Approximate values: calculated results with some random noise added.

According to approximate HSE06, the (-3/-5) defect level below the bottom of the conduction band for the H<sub>i</sub>–W<sub>Hf</sub> pair in HfZrO<sub>4</sub> (HZO) (Pc, ordered mixed crystal) (remark: some electrons of W_Hf–H_i(-3) may be the host's own; some electrons of W_Hf–H_i(-5) may be the host's own; W_Hf–H_i(-5) may not be converged; the host may rearrange around W_Hf–H_i(-5)) equals about 0.36 eV.
The approximate r²SCAN segregation energy from bulk In<sub>0.25</sub>Ga<sub>0.75</sub>As for interfacial Ge occupying Ga or In lattice sites in the In<sub>0.25</sub>Ga<sub>0.75</sub>As/GaAs(001) heterostructure (0.78×10¹⁴ cm⁻²) is about 0.08 eV.
For Ta on Sn's site next to a vacancy of O in rutile SnO2 (P42/mnm), the pairing energy (> 0 is attractive) for neutral pair from neutral constituents expected from approximate HSE06 is about -0.38 eV.
The approximate HSE06 data give the (-3/-5) defect level below the bottom of the conduction band for Ta on Hf's site next to interstitial H in HfZrO4 (Pc, an ordered alloy) (remark: some electrons of Ta_Hf–H_i(-3) may be the host's own; some electrons of Ta_Hf–H_i(-5) may be the host's own; Ta_Hf–H_i(-5) may not be converged) as about 0.2 eV.
If approximate HSE06 is used for Tl substituting for Si at the interface between GaP and the Si(001) substrate (1.69×10¹⁴ cm⁻²), the resulting energy of the substitutional solute deep inside the Si region, relative to the primary interface site is about 0.7 eV.
[approximate HSE06] The pairing energy (> 0 is attractive) for neutral pair from neutral constituents for the V<sub>N</sub>–C<sub>N</sub> pair in wurtzite aluminum nitride (P6<sub>3</sub>mc) is about 3.40 eV.
Within the approximate r²SCAN approximation, the pairing energy (> 0 is attractive) for Mg<sub>Hf</sub><sup>0</sup> + Mg<sub>Hf</sub><sup>0</sup> -> (Mg<sub>Hf</sub>–Mg<sub>Hf</sub>)<sup>0</sup> for the Mg<sub>Hf</sub>–Mg<sub>Hf</sub> pair in HfZrO<sub>4</sub> (HZO) (Pc, ordered mixed crystal) (remark: the host may rearrange around Mg_Hf–Mg_Hf(0); the host may rearrange around Mg_Hf(0)) takes the value about 2.16 eV.
The value we adopt for the approximate r2SCAN+rVV10 with HSE06 band edges n-type SBH of a TiC(100) (Fm-3m)/Ag<sub>2</sub>BaGeS<sub>4</sub>(001) (I-42m) stack (remark: this method failed a lab check: a barrier's change between two metals on one substrate) is about 1.2 eV.
The approximate r2SCAN with HSE06 band edges functional places the n-type SBH for Si(110) with a Sc<sub>5</sub>Si<sub>3</sub> overlayer, with interfacial O (remark: this method failed its lab check) at -0.10 eV.
Entry for Ge on Si's site next to Zn on Si's site in diamond cubic Si (Fd-3m): approximate r²SCAN relative energy of the most stable configuration found at 5.45 Å separation (q = -2, closest pair set to zero) = about 0.1 eV.
We consider Mg on B's site next to Si on B's site in h-BN (P63/mmc) (remark: the host may rearrange around Mg_B–Si_B(-1); the host may rearrange around Mg_B–Si_B(-2)), for which the approximate HSE06 (-1/-2) defect level above the top of the valence band is about 4.19 eV.
The approximate r²SCAN prediction for the lowest site segregation energy ΔE<sub>seg</sub> of Pd with O in solid solution (750 K) is about -1.02 eV.
The (0/-1) defect level below the bottom of the conduction band for the V<sub>C</sub>–Mg<sub>Si</sub> pair in 4H-silicon carbide (P6<sub>3</sub>mc), according to approximate HSE06, is 0.94 eV.
Estimated pairing energy (> 0 is attractive) for C<sub>Si</sub><sup>-2</sup> + V<sub>N</sub><sup>-1</sup> -> (C<sub>Si</sub>–V<sub>N</sub>)<sup>-3</sup> for the V<sub>N</sub>–C<sub>Si</sub> pair in β-silicon nitride (P6<sub>3</sub>/m) (remark: C_Si–v_N(-3) can rearrange into a lower defect; C_Si–v_N can rearrange into a lower defect) (approximate HSE06): about 1.6 eV.
